cubic intermetallic CrFeRhGa (F$\bar{4}$3m, #216) by ML-r²SCAN → reflectance (650 nm) 57.0 %
HgCrTeO6 (C2/c) by ML-r2SCAN shifted to the HSE06 gap → refractive index at long wavelengths 2.14